crystal  space group  case  method  remark  result
Y in the Al matrix (T = 550 K)  -  -  ML-r2SCAN meta-GGA  -  intergranular segregation free energy -0.93 eV
Y in Cu at 850 K  -  -  ML-r2SCAN meta-GGA  -  intergranular segregation free energy -1.40 eV
CaZn4S5  P3m1  antisite Zn on the S sublattice  ML-HSE06 hybrid DFT  further charges may be stable  (0/+1) charge transition level above the VBM 1.95 eV
YInS2  I-42d  Y hopping between interstitial positions, ion charge: 1, path: the easiest  ML-HSE06 on a learned potential's paths  -  migration energy 1.09 eV